Q: What does ML-DFT-r2SCAN give for Zr4AgC2 (P63/mmc, No. 194)?
A: The ε2^inter(3 eV) is 11.9.